Values estimated by a neural network for real and hypothetical materials (not simulated directly):

With ML-r²SCAN shifted to the HSE06 gap, we obtain for Na4CdU3N8 (R-3m) an α_direct at λ = 589 nm of 0.0 per μm.